Q: What does ML-r²SCAN give for LaTaAlSbO8 [C2/c] (at 300 K)?
A: The median lifetime (heat carriers) is 8.5 ps.

Task: estimate the ML-r²SCAN+rVV10 result for BeCr2Se4 [Fd-3m] (at 300 K).
Answer: median lifetime (heat carriers) 48 ps

Task: estimate the ML-r²SCAN+U result for VSF3 [P21/c] (at 300 K).
Answer: median lifetime (heat carriers) 3.77 ps

Q: What does ML-r²SCAN give for As4 Fe3 La3 O25 Zn6 [Imma, #74] (T = 300 K)?
A: The median lifetime (heat carriers) is 12.5 ps.

Task: estimate the ML-r²SCAN result for MgCd6HgS8 [Cm] (at 300 K).
Answer: median lifetime (heat carriers) 20.5 ps

Q: What does ML-r²SCAN give for Ag1 Cr1 La3 S7 [P1, #1] (T = 300 K)?
A: The median lifetime (heat carriers) is 9.7 ps.

Task: estimate the ML-r²SCAN+rVV10 result for O1 Se2 Y2 [Pnma, #62] (T = 300 K).
Answer: median lifetime (heat carriers) 9.4 ps

Q: What does ML-r²SCAN+U+rVV10 give for nickel stannate [Cmcm, #63] (T = 300 K)?
A: The median lifetime (heat carriers) is 10.1 ps.

Q: What does ML-r²SCAN+rVV10 give for In1 Se2 [P-1, #2] (T = 300 K)?
A: The median lifetime (heat carriers) is 11.0 ps.

Q: What does ML-r²SCAN+rVV10 give for copper antimony ditelluride [Pnma, #62] (T = 300 K)?
A: The median lifetime (heat carriers) is 18.6 ps.

Task: estimate the ML-r²SCAN+U result for Fe1 Li3 Mn2 O12 [C2/c, #15] (T = 300 K).
Answer: median lifetime (heat carriers) 3.69 ps

Task: estimate the ML-r²SCAN result for Al2 B3 Lu3 O12 [Ia-3d, #230] (T = 300 K).
Answer: median lifetime (heat carriers) 20.0 ps

Q: What does ML-r²SCAN give for Ba12Ra3SrPt4O24 [P-1] (at 300 K)?
A: The median lifetime (heat carriers) is 8.7 ps.

Q: What does ML-r²SCAN give for RbY2SbO6 [C2/m] (at 300 K)?
A: The median lifetime (heat carriers) is 11.0 ps.

Q: What does ML-r²SCAN+rVV10 give for S2 Sb2 Te1 [C2/c, #15] (T = 300 K)?
A: The median lifetime (heat carriers) is 8.5 ps.

Q: What does ML-r²SCAN give for K1 Nd1 O2 [I4_1/amd, #141] (T = 300 K)?
A: The median lifetime (heat carriers) is 14.0 ps.

Task: estimate the ML-r²SCAN+rVV10 result for In2 O14 Te1 Ti4 [C2, #5] (T = 300 K).
Answer: median lifetime (heat carriers) 9.9 ps

Task: estimate the ML-r²SCAN+rVV10 result for RbCuMgSe2 [Cmme] (at 300 K).
Answer: median lifetime (heat carriers) 2.87 ps

Task: estimate the ML-r²SCAN result for Cu1 Gd3 S7 Sn1 [P-1, #2] (T = 300 K).
Answer: median lifetime (heat carriers) 11.2 ps

Task: estimate the ML-r²SCAN result for La2AgRhO6 [P-1] (at 300 K).
Answer: median lifetime (heat carriers) 6.6 ps

Task: estimate the ML-r²SCAN result for B6 Mg7 O18 Zr1 [R-3, #148] (T = 300 K).
Answer: median lifetime (heat carriers) 6.3 ps

Q: What does ML-r²SCAN give for dysprosium aluminate [P-1, #2] (T = 300 K)?
A: The median lifetime (heat carriers) is 17.2 ps.

Task: estimate the ML-r²SCAN+U result for Ca1 Ni1 O8 S2 [C2/m, #12] (T = 300 K).
Answer: median lifetime (heat carriers) 2.08 ps

Q: What does ML-r²SCAN+rVV10 give for Cs1 Gd1 Mg1 Te3 [Cmcm, #63] (T = 300 K)?
A: The median lifetime (heat carriers) is 10.8 ps.